# Machine-learning estimates for possibly hypothetical materials (not calculations)

Co₄Ga₃V(3 1 0) slab (Im-3m, No. 229) | ML-r²SCAN | surface energy 2.26 J/m²
Cs₂GeSSe₂(1 1 -1) slab (C2/m, No. 12) | ML-r2SCAN+rVV10 | surface energy 0.22 J/m²
Dy₃HfN₄(0 1 0) slab (Cmmm, No. 65) | ML-r²SCAN | surface energy 1.30 J/m²
CaLi₂P₂(1 0 5) slab (I4/mmm, No. 139) | ML-r2SCAN+rVV10 | surface energy 0.82 J/m²